Rough figures, taken from calculations and perturbed at random

Task: estimate the approximate HSE06 result for an extra, interstitial H atom paired with a H atom at an interstitial site in sinoite (Si2N2O) (remark: the host may rearrange around H_i–H_i(-2)).
Answer: stabilization energy of the pair in H_i(-1) + H_i(-1) → H_i–H_i(-2) 0.15 eV

Task: estimate the approximate HSE06 result for S on O's site next to Ta on Hf's site in baddeleyite-type HfO2 (remark: the host may rearrange around S_O–Ta_Hf(+7); S_O–Ta_Hf(+7) may not be converged; the host may rearrange around S_O(+6); S_O(+6) may not be converged; a level of S_O–Ta_Hf may be missing).
Answer: binding energy (attraction positive) for S_O(+6) + Ta_Hf(+1) → S_O–Ta_Hf(+7) -1.05 eV

Q: What does approximate HSE06 give for B substituting for Si with Hf on the Si sublattice as its nearest neighbour in β-Si3N4?
A: The energy lowering upon pairing, B_Si(0) + Hf_Si(0) → B_Si–Hf_Si(0) is 0.59 eV.

Q: What does approximate HSE06 give for Sc on Si's site next to interstitial O in 4H-SiC (P63mc)?
A: The fixed-charge binding energy (q = -1) is 0.77 eV.